{"compound": "Hf5Ge3 on Cd2SeTe(001)", "method": "ML-DFT (r2SCAN)", "interface energy [J/m²]": 0.0}
{"compound": "Ag2Sc3AsSe4", "space_group": "R-3m, no. 166", "method": "ML-r2SCAN+rVV10", "predicted band gap [eV]": 0.2}
{"compound": "Ga–Sc–O–N glass (25.4 at.% Ga, 16.2 at.% Sc, 50.2 at.% O and 8.2 at.% N)", "method": "ML-DFT (r2SCAN)", "remark": "a learned potential made the glass", "formation energy [eV/atom]": -2.5}
{"compound": "P6/mmm LaZn5(10-10) on P63/mmc MoSe2(0001)", "method": "ML-r2SCAN+rVV10", "remark": "this method failed a lab check", "work of separation [J/m²]": 0.9}